Estimated by a model fitted to DFT

compound; method; interfacial work of separation [J/m2]
orthorhombic titanium monosilicide (001) on hexagonal magnesium(10-11); ML-predicted r²SCAN+rVV10; 1.8
I41/amd Mo2N(101) on Pm-3m MgAu(110); ML-predicted r²SCAN+rVV10; 2.9